{"compound": "Rb2As3O7", "space_group": "P-1, triclinic", "method": "ML-DFT-r2SCAN", "predicted least direct gap slope with log volume [eV]": -0.37}